Crystal	Space group	System	Functional	ΔE for site exchange of a nearby atom pair [eV]
CaY3In2	Pmma	Ca and Y on each other's sites, charge: 0	ML-DFT (r2SCAN)	0.10
tantalum molybdenum silicide (TaMo₂Si₆)	C222, #21	Ta–Mo antisite pair, charge: 0	ML-DFT (r2SCAN)	0.13
La₁₈Hf₄MnGa₈Pd	P4/n, #85	Hf–Pd antisite pair, charge: 0	ML-DFT (r2SCAN)	0.71
SrBi	Fd-3m	Bi and Sr on each other's sites, charge: 0	ML-r2SCAN+rVV10	3.82